LaY₃Si₄O₁₄ (P2₁/c)
functional: ML-DFT-r2SCAN
m_h*: 8.7 m_0